ML-r2SCAN+U gives Fe and Sb on each other's sites in FeSb2S6 in P42/mnm (charge: 0) an energy to exchange two nearby atoms of 0.8 eV.